Machine-learning estimates, not calculations

Crystal; Functional; Remark; Interfacial work of separation [J/m²]
tetragonal TiAl(110)/tetragonal Y2BiO2(001) stack; estimated r2SCAN+rVV10; -; 2.12
AlB2-type ThNi2(0001)/pyrochlore Bi2Ir2O7(111) stack; estimated r2SCAN+rVV10; -; 4.58
P63/mmc Ti2AlN(0001) on Pbcn CaNb2O6(100); estimated r2SCAN+rVV10; this method failed a lab check: work of separation; 0.48
fcc Al(100)/orthorhombic Pd3S(001) stack; estimated r2SCAN+rVV10; -; 3.36
film of Na(110) on rutile-structured ZnF2(100); estimated r2SCAN+rVV10; this method has passed no lab check, and failed one on pairs that react; 1.13
hexagonal K3P(0001)/cubic MgAl2O4(111) stack; estimated r2SCAN+rVV10; -; 2.08
rutile IrO2(100)/trigonal Ag2F(01-11) stack; estimated r2SCAN+rVV10; -; 1.7
bcc Ta(111)/4H-CdBr2(0001) stack; estimated r2SCAN+rVV10; this method failed a lab check: work of separation; 0.77
film of Sr(001) on α-MoB-structured MoB(110); estimated r2SCAN+rVV10; this method has passed no lab check, and failed one on pairs that react; 1.94
C2/m Ga2O3(100) on R-3 Ba2BiSbO6(01-12); estimated r2SCAN+rVV10; -; 1.1
hexagonal TaSi2(10-10)/trigonal SiO2(10-11) stack; estimated r2SCAN+rVV10; this method failed a lab check: work of separation; 2.77
Fm-3m NdS(100) on P42/mnm MgF2(100); estimated r2SCAN+rVV10; this method failed a lab check: work of separation; 0.66
cubic V3Ge(100)/cubic LaSb(100) stack; estimated r2SCAN+rVV10; -; 2.44
tetragonal Fe2B(001)/wolframite InNbO4(010) stack; estimated r2SCAN+rVV10; this method failed a lab check: work of separation; 1.76
orthorhombic W2C(010)/trigonal Ti6O(10-10) stack; estimated r2SCAN+rVV10; -; 6.86
hexagonal TlInS2(10-12)/β-YSF(10-10) stack; estimated r2SCAN+rVV10; -; 0.8